Learned estimates of DFT results (not calculations)

Y<sub>3</sub>IrNi (space group Cmcm, no. 63)
functional: ML-DFT-r2SCAN
reflectivity at 450 nm: 46.0 %

Lu<sub>3</sub>Ni<sub>6</sub>GeAu (space group Cmmm, no. 65)
functional: ML-DFT-r2SCAN
reflectivity at 450 nm: 51.7 %

Ta<sub>2</sub>HfSi<sub>6</sub> (space group C222, no. 21)
functional: ML-DFT-r2SCAN
reflectivity at 450 nm: 51.3 %

Nb5RhAu4 (space group P4/mmm)
functional: ML-DFT-r2SCAN
reflectivity at 450 nm: 52.3 %

SrPtGe<sub>2</sub> (space group Cmcm, no. 63)
functional: ML-DFT-r2SCAN
reflectivity at 450 nm: 40.5 %

Mg<sub>4</sub>HfTa<sub>3</sub>C<sub>8</sub> (space group R-3m, no. 166)
functional: ML-DFT-r2SCAN
reflectivity at 450 nm: 32.9 %

VMn<sub>2</sub>Rh<sub>3</sub> (space group Pmmm, no. 47)
functional: ML-DFT-r2SCAN
reflectivity at 450 nm: 60.8 %

TiTaNb<sub>2</sub>Au (space group P2<sub>1</sub>/m, no. 11)
functional: ML-DFT-r2SCAN
reflectivity at 450 nm: 54.1 %

Sr<sub>2</sub>MgBiO<sub>4</sub> (space group P2/m, no. 10)
functional: ML-DFT-r2SCAN
reflectivity at 450 nm: 13.8 %

MnZnCuGe<sub>2</sub>P<sub>4</sub> (space group P3m1, no. 156)
functional: ML-r²SCAN+rVV10
reflectivity at 450 nm: 40.8 %

YCuGa (space group P-62m, no. 189)
functional: ML-DFT-r2SCAN
reflectivity at 450 nm: 50.0 %

Ca2Zn2NiPt4Au3 (space group R-3m)
functional: ML-DFT-r2SCAN
reflectivity at 450 nm: 55.8 %

SrYZnSi<sub>3</sub> (space group Fmmm, no. 69)
functional: ML-DFT-r2SCAN
reflectivity at 450 nm: 41.6 %

Ca<sub>3</sub>MgTi<sub>2</sub>Ag<sub>3</sub>Ru<sub>3</sub> (space group P-3m1, no. 164)
functional: ML-DFT-r2SCAN
reflectivity at 450 nm: 53.9 %

MgAl<sub>9</sub>Cu<sub>2</sub>Rh<sub>12</sub> (space group I-43m, no. 217)
functional: ML-DFT-r2SCAN
reflectivity at 450 nm: 48.8 %

Ti<sub>2</sub>SnSb<sub>3</sub> (space group P-4m2, no. 115)
functional: ML-DFT-r2SCAN
reflectivity at 450 nm: 56.6 %

CuInNb (space group P4/mmm, no. 123)
functional: ML-r²SCAN+rVV10
reflectivity at 450 nm: 53.4 %

Ta<sub>3</sub>Ti<sub>6</sub>Mn<sub>4</sub>Sn<sub>2</sub>Ge<sub>10</sub> (space group P4/mbm, no. 127)
functional: ML-DFT-r2SCAN
reflectivity at 450 nm: 47.7 %

Hf<sub>7</sub>AlPb<sub>3</sub>C<sub>5</sub> (space group P3, no. 143)
functional: ML-DFT-r2SCAN
reflectivity at 450 nm: 45.4 %

La<sub>3</sub>Mg<sub>2</sub>AgAu<sub>3</sub> (space group Amm2, no. 38)
functional: ML-DFT-r2SCAN
reflectivity at 450 nm: 53.0 %

NbSb (space group Cmcm, no. 63)
functional: ML-DFT-r2SCAN
reflectivity at 450 nm: 47.0 %

Li<sub>2</sub>BiP<sub>2</sub> (space group C2/m, no. 12)
functional: ML-DFT-r2SCAN
reflectivity at 450 nm: 39.0 %

Nb<sub>5</sub>ZnSn<sub>3</sub> (space group Fmmm, no. 69)
functional: ML-DFT-r2SCAN
reflectivity at 450 nm: 48.7 %

MgY<sub>2</sub>Pd<sub>9</sub> (space group P4/mmm, no. 123)
functional: ML-DFT-r2SCAN
reflectivity at 450 nm: 56.6 %

BaPdAs<sub>2</sub> (space group Fmm2, no. 42)
functional: ML-DFT-r2SCAN
reflectivity at 450 nm: 36.4 %

CaNi<sub>6</sub>Mn<sub>6</sub> (space group Immm, no. 71)
functional: ML-DFT-r2SCAN
reflectivity at 450 nm: 51.5 %

NbAu<sub>6</sub>Zn<sub>5</sub> (space group Cmmm, no. 65)
functional: ML-DFT-r2SCAN
reflectivity at 450 nm: 64.4 %

NbSiTe (space group P4/nmm, no. 129)
functional: ML-r²SCAN+rVV10
reflectivity at 450 nm: 44.0 %

Hf<sub>4</sub>GaGe<sub>7</sub> (space group Im-3m, no. 229)
functional: ML-DFT-r2SCAN
reflectivity at 450 nm: 57.6 %

Ag<sub>15</sub>ZnIn<sub>4</sub> (space group P4/mmm, no. 123)
functional: ML-DFT-r2SCAN
reflectivity at 450 nm: 70.7 %

BaPd<sub>2</sub>Sb<sub>2</sub> (space group P4/nmm, no. 129)
functional: ML-DFT-r2SCAN
reflectivity at 450 nm: 26.5 %

Pr3Mg6Zn11Cu2Ir4Rh6 (space group P-62m)
functional: ML-DFT-r2SCAN
reflectivity at 450 nm: 55.9 %